Estimates from a network trained on simulations for real and hypothetical materials:

When amorphous Si27S73 is calculated with ML-r²SCAN+D3 (remark: a learned potential made the glass), the predicted band gap excluding tail states is 3.06 eV.
When amorphous Si21.3Mg18.1O60.6 is calculated with ML-hybrid DFT (HSE06) (remark: a learned potential made the glass), the predicted bandgap energy with band tails included is 5.42 eV.
We ran ML-DFT (r2SCAN) on amorphous Al33.1Si6.7Ti2.1O39.5N18.6 (remark: a learned potential made the glass) and found that its predicted bandgap energy with band tails included is 2.43 eV.
We ran ML-hybrid DFT (HSE06) on amorphous Si31Al7.7O36.8N24.5 (remark: a learned potential made the glass) and found that its predicted bandgap energy with band tails included is 4.64 eV.
When amorphous Si21.5La17.4Sc1.6O35.7N23.8 is calculated with ML-DFT (r2SCAN) (remark: a learned potential made the glass), the predicted bandgap energy with band tails included is 3.09 eV.
When amorphous Si19.5Ta15.3O41.1N24.1 is calculated with ML-hybrid DFT (HSE06) (remark: a learned potential made the glass), the predicted bandgap energy with band tails included is 3.24 eV.
When amorphous Si91Ti9 oxynitride with 7% N is calculated with ML-hybrid DFT (HSE06) (remark: a learned potential made the glass), the predicted bandgap energy with band tails included is 4.04 eV.
When amorphous Al20.5Ta8.5Si6.4O64.7 is calculated with ML-DFT (r2SCAN) (remark: a learned potential made the glass), the predicted bandgap energy with band tails included is 3.88 eV.
We ran ML-hybrid DFT (HSE06) on amorphous As21S14Sb10Se55 (remark: a learned potential made the glass) and found that its predicted band gap excluding tail states is 2.11 eV.
We ran ML-hybrid DFT (HSE06) on amorphous germanium-antimony-tellurium-sulfur (35 at.% Ge, 23 at.% Sb, 31 at.% Te and 11 at.% S) (remark: a learned potential made the glass) and found that its predicted band gap excluding tail states is 1.30 eV.
We ran ML-DFT (r2SCAN) on amorphous Si68Sc29Ti3 oxynitride with 19% N (remark: a learned potential made the glass) and found that its predicted bandgap energy with band tails included is 3.03 eV.
When amorphous gallium-germanium-selenium (19 at.% Ga, 4 at.% Ge and 77 at.% Se) is calculated with ML-hybrid DFT (HSE06) (remark: a learned potential made the glass), the predicted band gap excluding tail states is 1.90 eV.
When amorphous Si32.8Y3.2O51.2N12.8 is calculated with ML-DFT (r2SCAN) (remark: a learned potential made the glass), the predicted bandgap energy with band tails included is 3.77 eV.
We ran ML-r²SCAN+D3 on amorphous Ge15Ga10Se53Te22 (remark: a learned potential made the glass) and found that its predicted band gap excluding tail states is 1.33 eV.
We ran ML-r²SCAN+D3 on amorphous antimony-selenium-sulfur (34 at.% Sb, 49 at.% Se and 17 at.% S) (remark: a learned potential made the glass) and found that its predicted band gap excluding tail states is 1.19 eV.
We ran ML-hybrid DFT (HSE06) on amorphous gallium-arsenic-antimony (20 at.% Ga, 11 at.% As and 69 at.% Sb) (remark: a learned potential made the glass) and found that its predicted band gap excluding tail states is 1.36 eV.
When amorphous silicon-selenium-sulfur (25 at.% Si, 52 at.% Se and 23 at.% S) is calculated with ML-hybrid DFT (HSE06) (remark: a learned potential made the glass), the predicted band gap excluding tail states is 2.99 eV.
We ran ML-hybrid DFT (HSE06) on amorphous germanium-silicon-tellurium-sulfur (26 at.% Ge, 26 at.% Si, 39 at.% Te and 9 at.% S) (remark: a learned potential made the glass) and found that its predicted band gap excluding tail states is 1.58 eV.
We ran ML-r²SCAN+D3 on amorphous silicon-tellurium-sulfur (48 at.% Si, 31 at.% Te and 21 at.% S) (remark: a learned potential made the glass) and found that its predicted band gap excluding tail states is 1.61 eV.
We ran ML-DFT (r2SCAN) on amorphous Si20.4Y11.5Al5.2O57.3N5.7 (remark: a learned potential made the glass) and found that its predicted bandgap energy with band tails included is 4.07 eV.
We ran ML-hybrid DFT (HSE06) on amorphous Si23.6Al11.3Ti1.5O56.6N7 (remark: a learned potential made the glass) and found that its predicted bandgap energy with band tails included is 4.02 eV.
We ran ML-hybrid DFT (HSE06) on amorphous Sb16Si21Se47Te16 (remark: a learned potential made the glass) and found that its predicted band gap excluding tail states is 2.20 eV.
When amorphous germanium-arsenic-tellurium (8 at.% Ge, 14 at.% As and 78 at.% Te) is calculated with ML-r²SCAN+D3 (remark: a learned potential made the glass), the predicted band gap excluding tail states is 0.93 eV.
When amorphous arsenic-antimony-tellurium-sulfur (3 at.% As, 41 at.% Sb, 39 at.% Te and 17 at.% S) is calculated with ML-hybrid DFT (HSE06) (remark: a learned potential made the glass), the predicted band gap excluding tail states is 1.42 eV.
When amorphous Ge32Sb21Si12Te24S11 is calculated with ML-r²SCAN+D3 (remark: a learned potential made the glass), the predicted band gap excluding tail states is 1.11 eV.
When amorphous Ga32.8Mg10.9O48.4N7.9 is calculated with ML-hybrid DFT (HSE06) (remark: a learned potential made the glass), the predicted bandgap energy with band tails included is 3.52 eV.
We ran ML-DFT (r2SCAN) on amorphous Al21.4Si15.5O63.1 (remark: a learned potential made the glass) and found that its predicted bandgap energy with band tails included is 4.48 eV.
When amorphous silicon-antimony-sulfur (25 at.% Si, 22 at.% Sb and 53 at.% S) is calculated with ML-hybrid DFT (HSE06) (remark: a learned potential made the glass), the predicted band gap excluding tail states is 2.47 eV.
When amorphous Al23.9Si9.7Ti3.7O62.7 is calculated with ML-hybrid DFT (HSE06) (remark: a learned potential made the glass), the predicted bandgap energy with band tails included is 4.52 eV.
We ran ML-DFT (r2SCAN) on amorphous Ta15.7Sc10.1Mg7.3Si1.7O65.2 (remark: a learned potential made the glass) and found that its predicted bandgap energy with band tails included is 3.88 eV.
When amorphous Sb oxynitride with 32% N is calculated with ML-hybrid DFT (HSE06) (remark: a learned potential made the glass), the predicted bandgap energy with band tails included is 2.53 eV.
When amorphous Mg37.8Ga13.3O31.3N17.6 is calculated with ML-hybrid DFT (HSE06) (remark: a learned potential made the glass), the predicted bandgap energy with band tails included is 3.00 eV.